These calculated values have been blurred a little, so none is exact

| Formula | Space group | Case | Functional | Remark | Result |
|---|---|---|---|---|---|
| Cu2O | Pn-3m | nearest-neighbour configuration of Cl substituting for O and interstitial H | approximate HSE06 | - | location of ε(-1/-2) above the valence band edge 1.93 eV |
| zinc-blende GaAs | - | N on As's site next to O on As's site | approximate HSE06 | - | binding energy at E_F = mid-gap 0.28 eV |
| polar orthorhombic HfO2 | - | nearest-neighbor pair of a Ta_Hf substitution and Sc on the Hf site | approximate HSE06 | - | +1/0 thermodynamic level below the CBM 5.67 eV |
| Y2O3 | - | interstitial Hf atoms with charge +4, bixbyite | approximate HSE06 | r2SCAN's barrier changed by -0.49 eV from the smaller supercell to the larger, so it may not be converged in the cell's size; In r2SCAN a form with the displaced host atom further from the guest, or the host further rearranged, lies up to 0.4 eV below the lowest compact form | diffusion barrier (in all three dimensions) 1.74 eV |
| α-quartz SiO2 | - | Sn on Si's site next to interstitial O | approximate HSE06 | - | transition level above valence band (+2/+1) 1.14 eV |
| diamond cubic Si | Fd-3m | first-neighbour pair formed by S substituting for Si and S occupying one Si site | approximate HSE06 | - | E_C − ε(+2/+1) 0.19 eV |
| hexagonal GaN | - | Sc replacing a Ga atom beside F replacing a N atom | approximate HSE06 | - | binding energy (positive if they attract) (between neutral defects) 0.69 eV |
| wurtzite BeO | P63mc | F_O-F_O complex | approximate HSE06 | - | binding energy when E_F lies at mid-gap -0.69 eV |
| bixbyite In2O3 | - | F interstitial with one N atom in place of a host O atom as its nearest neighbour | approximate HSE06 | N_O–F_i(+1) can rearrange into a lower defect; the host may rearrange around N_O–F_i(+1); N_O–F_i can rearrange into a lower defect; F_i can rearrange into a lower defect | binding energy (positive if they attract) (Fermi level at mid-gap) 1.42 eV |
| c-BN | - | magnesium in place of one boron atom next to a vacancy on the boron site | approximate HSE06 | Mg_B–v_B(0) can rearrange into a lower defect; Mg_B–v_B can rearrange into a lower defect | 0/-1 thermodynamic level (from VBM) 1.59 eV |
| zircon, ZrSiO4 | - | F_O-Y_Zr pair | approximate HSE06 | - | charge-conserving binding energy for F_O(+1) + Y_Zr(-1) → F_O–Y_Zr(0) 0.41 eV |
| monoclinic ZrO2 | - | Ti on the Zr site | approximate HSE06 | - | transition level above valence band (+1/0) 0.49 eV |
| wurtzite AlN | P63mc | nearest-neighbor pair of a N_i interstitial and a Sc atom occupying an Al site | approximate HSE06 | - | pair binding energy (Sc_Al(0) + N_i(-1) → Sc_Al–N_i(-1)) 0.98 eV |
| Hf0.5Zr0.5O2 in hafnia's polar orthorhombic form, with Hf and Zr in alternate (001) planes | - | Al on Hf's site next to Y on Zr's site | approximate HSE06 | the host may rearrange around Al_Hf–Y_Zr(0) | transition level above valence band (0/-2) 0.97 eV |
| YF3 | - | interstitial Hf atoms in charge state +4, orthorhombic | approximate r2SCAN | The lowest form's or the saddle's largest moves, in the smaller cell and then in HSE06, add up to over 0.8 Å, so HSE06's value is less sure | energy barrier for diffusion (excluding formation) (along [0 1 0]) 1.66 eV |
| zinc-blende GaP | - | S_P substitution paired with a vacant gallium site | approximate HSE06 | at or just beyond a band edge in HSE06 | position of the +1/0 level above the VBM -0.55 eV |
| Si2N2O | Cmc21 | F on O's site next to O on N's site | approximate HSE06 | the host may rearrange around F_O(0) | binding energy (positive if they attract) (between neutral defects) 3.22 eV |
| zinc-blende InP | - | N_P substitutional defect in the first coordination shell of an interstitial H atom | approximate HSE06 | at or just beyond a band edge in HSE06 | E(0/-1) − E_VBM 1.94 eV |
| cubic Sc2O3 | Ia-3 | Al_Sc-Zr_Sc complex | approximate HSE06 | - | binding energy (positive if they attract) (Al_Sc(0) + Zr_Sc(0) → Al_Sc–Zr_Sc(0)) 0.23 eV |
| tetragonal SrTiO3 | I4/mcm | empty Sr lattice site immediately neighbouring one Al atom in place of a host Ti atom | approximate HSE06 | sensitive to the host's soft mode; the perfect host can distort, which the reference lacks; the host may rearrange around Al_Ti–v_Sr(0) | charge transition level (0/-3) below the conduction band minimum 2.52 eV |
| CdTe | F-43m | +2 state of Mg interstitial, zinc-blende | approximate HSE06 | - | long-range migration barrier (in all three dimensions) 0.99 eV |
| hexagonal La2O3 | - | Hf-on-La substitution paired with Zr substituting for La at nearest-neighbour distance | approximate HSE06 | - | thermodynamic +2/0 level above the valence band 4.53 eV |
| diamond-cubic Ge | Fd-3m | As on Ge's site next to As on Ge's site | approximate HSE06 | - | fixed-charge binding energy (q = +1) -0.17 eV |
| CaF2 | Fm-3m | Zn on Ca moving with a neighbouring V_Ca in the -2 charge state, fluorite-type | approximate r2SCAN | - | diffusion barrier (in all three dimensions) 1.73 eV |